Surrogate-model predictions

## tungstenite (WS2) in P63/mmc, nearest-neighbor pair of a N_i interstitial and Zr replacing a W atom
ML-estimated HSE06 results
binding energy (positive if they attract) (Zr_W(-1) + N_i(0) → Zr_W–N_i(-1)): 1.43 eV

## zinc-blende CdTe, I_Te-Sn_Cd complex
ML-HSE06 results
remark: shallow levels aren't counted
transition level for +3/+1 relative to the VBM: 0.34 eV

## hafnon, HfSiO4, Ga on Si's site next to a vacancy of O
surrogate HSE06 results
binding energy at E_F = mid-gap: 1.06 eV

## zinc-blende InP in F-43m, single N atom replacing P and substitutional Ga on the P site side by side
ML-estimated HSE06 results
remark: shallow levels aren't counted
transition level below conduction band (+4/+2): 1.32 eV

## β-Ga2O3 in C2/m, V_Ga-Li_i complex
ML-estimated HSE06 results
remark: shallow levels aren't counted
transition level above valence band (-1/-2): 1.71 eV

## α-Al2O3, vacancy of Al next to interstitial Cu
estimated HSE06 results
remark: shallow levels aren't counted
E(-1/-2) − E_VBM: 4.08 eV

## germanium, vacancy-mediated Ga_Ge (V_Ge partner) in the +1 charge state
estimated HSE06 results
migration barrier: 1.3 eV

## monoclinic zirconium oxide in #14, pair made of a vanadium interstitial defect and magnesium incorporated on the zirconium sublattice
ML-estimated HSE06 results
binding energy (positive if they attract) (Mg_Zr(-2) + vanadium_i(+3) → Mg_Zr–vanadium_i(+1)): 2.3 eV